Surrogate-model predictions

bixbyite scandium sesquioxide, interstitial molybdenum diffusion, q=+1; ML-HSE06 hybrid DFT; migration barrier 2.04 eV
BN (F-43m), Cr migration by the interstitial mechanism, zinc-blende, charge +3; surrogate HSE06 hybrid DFT; migration barrier 2.2 eV
cubic yttrium sesquioxide (Ia-3), Na_Y-Al_Y pair; surrogate HSE06 hybrid DFT; binding energy of the complex for EF at midgap (> 0 is attractive) 0.26 eV
InGaZnO4 (P2/m), Ga on Zn's site next to S on O's site, an ordered alloy; estimated HSE06 hybrid DFT; binding energy of the complex for neutral pair from neutral constituents (> 0 is attractive) 0.01 eV
monoclinic hafnium(IV) oxide (P2_1/c), P_Hf-C_O pair; surrogate HSE06 hybrid DFT; binding energy of the complex for C_O^{2+} + P_Hf^{+} → (C_O–P_Hf)^{3+} (> 0 is attractive) 2.89 eV
cassiterite (tin(IV) oxide), Si_Sn-In_Sn pair; ML-estimated HSE06 hybrid DFT (remark: shallow levels aren't counted); (-/0) acceptor level above the valence band 1.04 eV
quartz (silicon(IV) oxide) (P3_221), O_i-Mg_Si pair; surrogate HSE06 hybrid DFT; binding energy of the complex for Mg_Si^{2-} + O_i^{2-} → (Mg_Si–O_i)^{4-} (> 0 is attractive) -2.44 eV
HfZrO4 (hafnium zirconate) (Pc), Ti_Zr-Be_Zr pair, ordered alloy; ML-HSE06 hybrid DFT; binding energy of the complex for neutral pair from neutral constituents (> 0 is attractive) 0.44 eV
wurtzite aluminium nitride, interstitial vanadium diffusion, q=0; ML-predicted r2SCAN meta-GGA; migration barrier 1.88 eV
CaF2 (Fm-3m), Sr migration by the vacancy mechanism, fluorite-type, on Ca's site, paired with a vacancy of Ca, charge -2; surrogate r2SCAN meta-GGA; migration barrier 2.5 eV
zinc-blende GaAs (F-43m), Ni on Ga's site next to Si on As's site; ML-HSE06 hybrid DFT; binding energy of the complex for neutral pair from neutral constituents (> 0 is attractive) 0.28 eV
theta-Al2O3 (C2/m), Ca on Al's site next to Lu on Al's site; ML-predicted HSE06 hybrid DFT (remark: shallow levels aren't counted); (-/0) acceptor level above the valence band 1.01 eV
monoclinic gallium sesquioxide, Be_i-O_Ga pair; ML-HSE06 hybrid DFT; binding energy of the complex for O_Ga^{0} + Be_i^{2+} → (O_Ga–Be_i)^{2+} (> 0 is attractive) 1.56 eV
rhombohedral lithium metatantalate, interstitial copper diffusion, q=0; ML-predicted r2SCAN meta-GGA; migration barrier 0.76 eV
monoclinic ZrO2 (P21/c), I on O's site next to Mo on Zr's site; ML-HSE06 hybrid DFT (remark: shallow levels aren't counted); (2-/-) double acceptor level above the valence band 4.85 eV
hexagonal lanthanum sesquioxide, Ni_i-Sr_La pair; ML-HSE06 hybrid DFT (remark: shallow levels aren't counted); (+/2+) double donor level below the conduction band 4.23 eV
2H-tungsten(IV) selenide (P6_3/mmc), N_Se-Be_W pair; ML-HSE06 hybrid DFT; binding energy of the complex for EF at the VBM (> 0 is attractive) 0.05 eV
diamond cubic elemental silicon, Co_i-Mg_Si pair; estimated HSE06 hybrid DFT; binding energy of the complex for Mg_Si^{-} + Co_i^{+} → (Mg_Si–Co_i)^{0} (> 0 is attractive) 1.15 eV
anatase TiO2 (I41/amd), Cu on Ti's site next to interstitial Mn; ML-predicted HSE06 hybrid DFT; binding energy of the complex for Cu_Ti^{3-} + Mn_i^{0} → (Cu_Ti–Mn_i)^{3-} (> 0 is attractive) 0.6 eV
molybdenite (moly disulfide) (P6_3/mmc), Zr_Mo-N_S pair; ML-HSE06 hybrid DFT (remark: shallow levels aren't counted); (2-/-) double acceptor level above the valence band 0.44 eV
zinc blende indium monophosphide, vanadium interstitial complexed with titanium at the indium position; ML-predicted HSE06 hybrid DFT (remark: shallow levels aren't counted); (2+/3+) triple donor level above the valence band 0.36 eV
hexagonal gallium mononitride, N_Ga-Al_Ga pair; surrogate HSE06 hybrid DFT (remark: shallow levels aren't counted); (-/0) acceptor level below the conduction band 0.54 eV
diamond-cubic germanium (Fd-3m), K_i-W_Ge pair; estimated HSE06 hybrid DFT (remark: shallow levels aren't counted); (2+/3+) triple donor level above the valence band 0.07 eV
zinc blende gallium monophosphide (F-43m), O_i-C_i pair; ML-HSE06 hybrid DFT (remark: shallow levels aren't counted); (0/+) donor level above the valence band 0.63 eV